| Crystal | Functional | Remark | W_sep [J/m²] |
|---|---|---|---|
| Mo(100) on a MgTe₂O₅(010) substrate, fit 2 | ML-r²SCAN+rVV10 | this method failed a lab check | 2.97 |
| BeF₂(101̄1) on an YTaO₄(001) substrate | ML-r²SCAN+rVV10 | this method failed a lab check | 1.44 |
| CdTe(110) on a RuAs₂(101) substrate | ML-r²SCAN+rVV10 | this method failed a lab check | 1.03 |
| rhombohedral LaAlO₃(112̄0) on a CaPtF₆(101̄1) substrate | ML-r²SCAN+rVV10 | this method failed a lab check | 1.12 |
| CoSi(100) on a CoB(210) substrate | ML-r²SCAN+rVV10 | this method failed a lab check | 3.80 |
| ErSb(100) on a WC(101̄0) substrate | ML-r²SCAN+rVV10 | this method failed a lab check | 1.98 |
| cubic BN(110) on a ZnSiAs₂(101) substrate | ML-r²SCAN+rVV10 | this method failed a lab check | 0.39 |
| Cu(110) on a hexagonal Si₃N₄(101̄0) substrate | ML-r²SCAN+rVV10 | this method failed a lab check | 2.35 |
| Mg(0001) on a MgTe₂(100) substrate | ML-r²SCAN+rVV10 | this method failed a lab check | 1.02 |
| Ni₂Si(100) on an InGaP₂(100) [zincblende (110)] substrate | ML-r²SCAN+rVV10 | this method failed a lab check | 2.32 |
| Al(100) on a CoB(210) substrate, fit 2 | ML-r²SCAN+rVV10 | this method failed a lab check | 3.30 |
| Hf(101̄0) on a ZnGa₂Te₄(100) substrate | ML-r²SCAN+rVV10 | this method failed a lab check | 2.08 |
| Ni₃P(100) on a TaSi₂(0001) substrate | ML-r²SCAN+rVV10 | this method failed a lab check | 4.26 |
| Cmcm YGe(111) on F-43m GaAs(111)A, fit 2 | ML-r²SCAN+rVV10 | this method failed a lab check | 1.52 |
| Pa-3 CuS2(100) on Pa-3 MgSe2(100) | ML-r²SCAN+rVV10 | this method failed a lab check | 0.44 |
| TiRu(110) on a MnIr(110) substrate | ML-r²SCAN+rVV10 | this method failed a lab check | 5.24 |
| P63/mmc RhTe(10-10) on Pm-3m UO3(110) | ML-r²SCAN+rVV10 | this method failed a lab check | 0.38 |
| P-3m1 HfTe2(0001) on Imm2 Cu2GeTe3(101) | ML-r²SCAN+rVV10 | this method failed a lab check | 0.27 |
| ZnSe(110) on a HgCdO₂(100) substrate | ML-r²SCAN+rVV10 | this method failed a lab check | 0.57 |
| NbAu₂(101̄0) on a Si₂N₂O(110) substrate | ML-r²SCAN+rVV10 | this method failed a lab check | 2.99 |
| BiOF(001) on a BaO(100) substrate | ML-r²SCAN+rVV10 | this method failed a lab check | 0.53 |
| C2/m NbAs2(10-1) on R-3c GaF3(0001), fit 3 | ML-r²SCAN+rVV10 | this method failed a lab check | 0.88 |
| C2/c BiVO4(110) on I-42d CuGaS2(101) | ML-r²SCAN+rVV10 | this method failed a lab check | 0.67 |
| P63/mmc Al5C3N(0001) on P21/c MoO2(010) | ML-r²SCAN+rVV10 | this method failed a lab check | 1.03 |
| P-3m1 CaMg2Sb2(0001) on Fm-3m ThO2(110) | ML-r²SCAN+rVV10 | this method failed a lab check | 1.30 |
| Fm-3m CaS(100) on R-3m GeSb2Te4(0001) | ML-r²SCAN+rVV10 | this method failed a lab check | 0.32 |
| Fe₃Al₂Si₄(001) on a CdF₂(111) substrate | ML-r²SCAN+rVV10 | this method failed a lab check | 1.75 |
| AlN(112̄0) on a Zn₃P₂(001) substrate | ML-r²SCAN+rVV10 | this method failed a lab check | 1.17 |
| PrPt₂(100) on a trigonal SiO₂(101̄0) substrate | ML-r²SCAN+rVV10 | this method failed a lab check | 3.19 |
| MoSe₂(0001) on a MgSe(100) substrate | ML-r²SCAN+rVV10 | this method failed a lab check | 0.32 |
| ZnF₂(110) on a CaAl₄O₇(100) substrate | ML-r²SCAN+rVV10 | this method failed a lab check | 1.08 |
| CoO(100) on a LiPb(011̄2) substrate | ML-r²SCAN+rVV10 | this method failed a lab check | 1.00 |